{"compound": "Zr2TaC3 (zirconium tantalum carbide)", "space_group": "I4/mmm", "method": "ML-r2SCAN", "resistivity at 300 K [μΩ cm]": 19.6}
{"compound": "AsKO3", "space_group": "P-31m", "system": "(10-12) surface plane", "method": "ML-r2SCAN", "surface energy [J/m2]": 0.34}
{"compound": "amorphous Si70Co15Se15 oxide", "method": "ML-r²SCAN with HSE06's shift", "remark": "a learned potential made the glass; this method failed a lab check", "predicted Tauc gap [eV]": 4.80}
{"compound": "NaTaO3 (001)–Re (0001) interface", "method": "ML-r²SCAN+rVV10 with HSE06 band edges", "electron barrier [eV]": 0.32}